These calculated values have been blurred a little, so none is exact.

The approximate r²SCAN value of the shift of the band offsets (GaAs less Ge) for Se_Ge at the GaAs/Ge(001) heterointerface (sheet concentration of 0.78×10¹⁴ atoms/cm²) is 0.18 eV.
For a system consisting of O as an interstitial at the interface of Ge on Si0.25Ge0.75(001) (1.59×10¹⁴ per cm²) (remark: the alloy is an ordered stand-in), the approximate HSE06 shift of the band offsets (Ge less Si0.25Ge0.75) is about -0.06 eV.
In the approximate r²SCAN description of Sc in place of Al or In at the interface of In0.5Al0.5As on InP(001) (1.43×10¹⁴ per cm²), the shift of the band offsets (In0.5Al0.5As less InP) is about 0.02 eV.
We report the approximate r²SCAN shift of the band offsets (In0.5Al0.5As less InP) for iron substituted for aluminum or indium at the interface between In0.5Al0.5As and the InP(001) substrate (sheet concentration of 1.43×10¹⁴ atoms/cm²) as about -0.02 eV.
Note that the approximate r²SCAN shift of the band offsets (Ge less Si) for carbon substituted for germanium or silicon at the interface of Ge grown on Si(110) (sheet concentration of 0.8×10¹⁴ atoms/cm²) is 0.0 eV.
We report the approximate r²SCAN shift of the band offsets (In0.5Al0.5As less In0.5Ga0.5As) for bismuth occupying the arsenic site at the boundary between the In0.5Al0.5As layer and the underlying In0.5Ga0.5As(001) (sheet concentration of 1.44×10¹⁴ atoms/cm²) as 0.00 eV.
We consider bismuth substituted for arsenic or phosphorus at the interface between In0.5Al0.5As and the InP(001) substrate (sheet concentration of 1.43×10¹⁴ atoms/cm²), for which the approximate HSE06 shift of the band offsets (In0.5Al0.5As less InP) is about -0.01 eV.
Note on lead replacing germanium or silicon at the interface of Si0.5Ge0.5 grown on (001)-oriented germanium (sheet concentration of 1.55×10¹⁴ atoms/cm²) (remark: the alloy is an ordered stand-in): shift of the band offsets (Si0.5Ge0.5 less Ge) with approximate HSE06 is about 0.01 eV.
The approximate HSE06 value of the shift of the band offsets (Si0.5Ge0.5 less Si) for an interfacial Sn_Ge or Sn_Si defect in the Si0.5Ge0.5/Si(110) heterostructure (sheet concentration of 1.19×10¹⁴ atoms/cm²) (remark: the alloy is an ordered stand-in) is about 0.01 eV.
Estimated shift of the band offsets (In0.5Al0.5P less In0.5Ga0.5P) for bismuth occupying the phosphorus site at the boundary between the In0.5Al0.5P layer and the underlying In0.5Ga0.5P(001) (sheet concentration of 1.55×10¹⁴ atoms/cm²) (approximate HSE06): about 0.0 eV.
Property: shift of the band offsets (Al0.25Ga0.75As less GaAs); system: boron substituted for aluminum or gallium at the interface between Al0.25Ga0.75As and the GaAs(001) substrate (sheet concentration of 1.56×10¹⁴ atoms/cm²); approximate r²SCAN value: about 0.0 eV.
In this work, the shift of the band offsets (Al0.5Ga0.5As less GaAs) for an interstitial chlorine atom at the interface of Al0.5Ga0.5As grown on (001)-oriented GaAs (sheet concentration of 1.56×10¹⁴ atoms/cm²) at the approximate HSE06 level is 0.05 eV.
Property: shift of the band offsets (In0.25Ga0.75As less GaAs); system: H as an interstitial at the interface of In0.25Ga0.75As on GaAs(001) (1.56×10¹⁴ per cm²); approximate r²SCAN value: about -0.03 eV.
The predicted shift of the band offsets (In0.5Al0.5As less In0.5Ga0.5As) for antimony occupying the arsenic site at the boundary between the In0.5Al0.5As layer and the underlying In0.5Ga0.5As(001) (sheet concentration of 0.72×10¹⁴ atoms/cm²), using approximate r²SCAN, is about 0.0 eV.
For Sn_Ge at the GaAs/Ge(001) heterointerface (sheet concentration of 1.55×10¹⁴ atoms/cm²), approximate HSE06 gives the shift of the band offsets (GaAs less Ge) as about -0.02 eV.
Turning to scandium substituted for gallium or indium at the interface between In0.5Ga0.5As and the InP(001) substrate (sheet concentration of 1.43×10¹⁴ atoms/cm²), the approximate HSE06 shift of the band offsets (In0.5Ga0.5As less InP) amounts to about 0.0 eV.
Checked the approximate r²SCAN shift of the band offsets (GaAs less Ge) for Se_Ge at the GaAs/Ge(001) heterointerface (sheet concentration of 1.55×10¹⁴ atoms/cm²) and got about 0.4 eV.
